Rough figures, taken from calculations and perturbed at random

| crystal | symmetry | system | method | remark | result |
|---|---|---|---|---|---|
| β-Ga2O3 | C2/m | Hf on Ga's site next to Zn on Ga's site | approximate HSE | - | binding energy (positive if they attract) (Hf_Ga(+1) + Zn_Ga(-1) → Hf_Ga–Zn_Ga(0)) 0.48 eV |
| 4H-CSi | - | substitutional Ga on the Si site adjacent to substitutional Be on the Si site (Ga(Si)–Be(Si)) | approximate HSE | - | binding energy (positive if they attract) (between neutral defects) -0.01 eV |
| HfZrO4 | Pc | Sr on Hf's site next to interstitial H, an ordered alloy | approximate HSE | the host may rearrange around Sr_Hf–H_i(+1) | binding energy (positive if they attract) (Sr_Hf(0) + H_i(+1) → Sr_Hf–H_i(+1)) 0.23 eV |
| zinc-blende SiGe | F-43m | As on Si's site next to P on Ge's site, an ordered alloy | approximate HSE | As_Si–P_Ge can rearrange into a lower defect | binding energy (positive if they attract) (Fermi level at mid-gap) -0.33 eV |
| tetragonal rutile O2Sn | - | O vacancy adjacent to substitutional N on the O site (V(O)–N(O)) | approximate HSE | - | binding energy (positive if they attract) (Fermi level at mid-gap) 0.44 eV |
| baddeleyite-type HfO2 | - | substitutional Ta on the Hf site adjacent to substitutional Si on the Hf site (Ta(Hf)–Si(Hf)) | approximate HSE | - | binding energy (positive if they attract) (Fermi level at mid-gap) 0.12 eV |
| monoclinic ZrO2 | P21/c | Ga on Zr's site next to N on O's site | approximate HSE | Ga_Zr–N_O(+6) may not be converged; the host may rearrange around Ga_Zr(+1) | binding energy (positive if they attract) (Ga_Zr(+1) + N_O(+5) → Ga_Zr–N_O(+6)) 2.36 eV |
| c-Si | - | Li at an interstitial site adjacent to substitutional Pt (Li(i)–Pt(Si)) | approximate HSE | - | binding energy (positive if they attract) (Pt_Si(0) + Li_i(+1) → Pt_Si–Li_i(+1)) 0.12 eV |
| cubic AsGa | - | Ga vacancy adjacent to an As-on-Ga antisite (V(Ga)–As(Ga)) | approximate HSE | As_Ga–v_Ga can rearrange into a lower defect; v_Ga can rearrange into a lower defect | binding energy (positive if they attract) (As_Ga(+2) + v_Ga(-2) → As_Ga–v_Ga(0)) 1.42 eV |
| alpha-Ge | - | substitutional Sn adjacent to substitutional S (Sn(Ge)–S(Ge)) | approximate HSE | - | binding energy (positive if they attract) (Fermi level at mid-gap) 0.51 eV |
| wurtzite GaN | P63mc | substitutional Sn on the Ga site adjacent to substitutional In on the Ga site (Sn(Ga)–In(Ga)) | approximate HSE | - | binding energy (positive if they attract) (Fermi level at mid-gap) -0.04 eV |
| alpha-SnO | P4/nmm | Na on Sn's site next to interstitial H | approximate HSE | - | binding energy (positive if they attract) (between neutral defects) 1.04 eV |
| α-quartz O2Si | P3221 | Li at an interstitial site adjacent to substitutional C on the O site (Li(i)–C(O)) | approximate HSE | the host may rearrange around Li_i(-1) | binding energy (positive if they attract) (Fermi level at the conduction band's bottom) 0.76 eV |
| bixbyite In2O3 | - | H at an interstitial site adjacent to substitutional Si on the In site (H(i)–Si(In)) | approximate HSE | - | binding energy (positive if they attract) (Si_In(+1) + H_i(+1) → Si_In–H_i(+2)) 0.42 eV |
| molybdenite (MoS2) | P63/mmc | sulfur divacancy (V(S)–V(S)) | approximate HSE | - | binding energy (positive if they attract) (between neutral defects) 0.43 eV |
| rhombohedral perovskite AlLaO3 | - | H at an interstitial site adjacent to the Al vacancy (H(i)–V(Al)) | approximate HSE | the host may rearrange around v_Al–H_i(0); the host may rearrange around v_Al(-1) | binding energy (positive if they attract) (v_Al(-1) + H_i(+1) → v_Al–H_i(0)) 1.44 eV |
| alpha-Al2O3 | - | substitutional Zr on the Al site adjacent to substitutional Ge on the Al site (Zr(Al)–Ge(Al)) | approximate HSE | - | binding energy (positive if they attract) (Ge_Al(-1) + Zr_Al(+1) → Ge_Al–Zr_Al(0)) 1.82 eV |
| cubic BAs | F-43m | vacancy of B next to interstitial H | approximate HSE | - | binding energy (positive if they attract) (v_B(0) + H_i(0) → v_B–H_i(0)) 2.35 eV |
| wurtzite AlN | P63mc | Ge on Al's site next to Si on Al's site | approximate HSE | - | binding energy (positive if they attract) (Ge_Al(+1) + Si_Al(+1) → Ge_Al–Si_Al(+2)) -0.43 eV |
| h-BN | P63/mmc | Be on B's site next to a vacancy of B | approximate HSE | Be_B–v_B(0) can rearrange into a lower defect; Be_B–v_B(0) has rearranged away from the named sites; Be_B–v_B can rearrange into a lower defect; v_B can rearrange into a lower defect | binding energy (positive if they attract) (Be_B(0) + v_B(0) → Be_B–v_B(0)) 2.02 eV |
| cubic O3Sc2 | Ia-3 | Sc vacancy adjacent to substitutional N on the O site (V(Sc)–N(O)) | approximate HSE | - | binding energy (positive if they attract) (N_O(-1) + v_Sc(-3) → N_O–v_Sc(-4)) -1.19 eV |
| zinc-blende InP | - | substitutional Zn on the In site adjacent to substitutional N on the P site (Zn(In)–N(P)) | approximate HSE | - | binding energy (positive if they attract) (between neutral defects) -0.37 eV |